formula	space group	functional	predicted band gap [eV]
Lu$_2$V$_4$O$_9$	P2/c	ML-hybrid DFT (HSE06)	2.38
Mo(O2)(OH)·3H2O	Cm	ML-hybrid DFT (HSE06)	3.20
Ba$_3$HfO$_5$	I$\bar{4}$2m	ML-GW (G0W0 from r2SCAN)	4.88
In$_5$Te$_5$Br	Pmn2$_1$	ML-hybrid DFT (HSE06)	0.90